Estimates from a network trained on simulations for possibly hypothetical materials (not simulated directly).

[ML-r2SCAN+rVV10] amorphous Y68Bi19Zr13 oxide (remark: a learned potential made the glass): Young's modulus E = 97 GPa
[ML-r2SCAN+rVV10] 51Ta₂O₅-49Bi₂O₃ glass (mol%) (remark: a learned potential made the glass): Young's modulus E = 67 GPa